Output of a DFT surrogate for materials that may not exist (not first-principles results)

With ML-r2SCAN, we obtain for Ag4Hg2As2P3 in Cmc21 an electron effective mass of 0.257 m0.
With ML-r²SCAN+D3, we obtain for melt-quenched amorphous GaGeSiS (atomic ratio Ga:Ge:Si:S = 13:31:18:38) (remark: a learned potential made the glass) an estimated bandgap energy with band tails omitted of 1.57 eV.
Calculations on crystalline Hf3Al on top of Al2O3, with 4.5 O/nm² at the interface with ML-r2SCAN (remark: a learned potential made the glass) yield an unrelaxed work of adhesion of 2.83 J m⁻².
Calculations on melt-quenched amorphous SiAsTeS (atomic ratio Si:As:Te:S = 9:7:25:59) with ML-r²SCAN+D3 (remark: a learned potential made the glass) yield a per-atom formation energy of -0.13 eV per atom.
With ML-r²SCAN+rVV10 with HSE06 band edges, we obtain for the tetragonal MnF2 (100)/SiC (110) [F-43m] heterointerface a valence band discontinuity ΔE_v (positive if higher in MnF2) of -1.35 eV.
Calculations on a neutral Ti monovacancy (V_Ti) in cubic intermetallic TiMnPtGa in F-43m (Ti-rich) with ML-r2SCAN yield an E_form of 1.30 eV.
Calculations on a neutral Al monovacancy (V_Al) in orthorhombic Al2Si (aluminum silicide) in Pnma (Al-rich) with ML-r2SCAN yield an E_form of 0.37 eV.
With ML-r²SCAN with HSE06 band edges, we obtain for a substitutional Be impurity at the Al site (Be_Al) in orthorhombic magnesium aluminum oxide in Pnma (in the growth that favours it most) (remark: further charges may be stable) a formation energy (E_F = E_g/2) of 1.03 eV.